zinc phosphorus indium oxide glass (Zn0.49P0.4In0.11O1.655); ML-r2SCAN+rVV10 (remark: a learned potential made the glass); density ρ: 4.2 g/cm³
yttrium palladium ruthenium boride (Y2Pd3Ru3B4) in Fmmm, no. 69; ML-r²SCAN; plasma energy ħω_p: 3.1 eV